ML estimates for known or invented materials

[ML-r2SCAN] BaPaNbO6 in P-31c, No. 163: electron mass (along c) = 25.0 m_e